Estimated by a model fitted to DFT

With ML-HSE06, we obtain for N on O moving with a neighbouring V_O [-1] in LiTaO3 [R3c] (rhombohedral) an energy barrier for diffusion (excluding formation) of 3.38 eV.